Crystal; Symmetry; System; Theory; Activation energy for migration [eV]
Cd1 Cr1 F6; R-3; F vacancy migration, ion charge: -1, path: the easiest; ML-HSE06 on a learned potential's paths; 0.36